Formula & Space group & Functional & Result \\
\hline
C$_{13}$H$_{10}$NO$_{2}$P & C2, monoclinic & ML-r2SCAN+rVV10 & predicted gap slope with log volume 1.37 eV \\
CoAl(110) coating on Ti$_{2}$N(110) (anti-rutile structure) & - & ML-r2SCAN+rVV10 & spacing 1.81 Å \\
BaRuP & P4/nmm & ML-r2SCAN+rVV10 & elastic constant (C13) 14 GPa \\
CaGa2N2O7 & R32 & ML-DFT (r2SCAN) & isochoric specific heat at 298 K 0.651 J/(g K) \\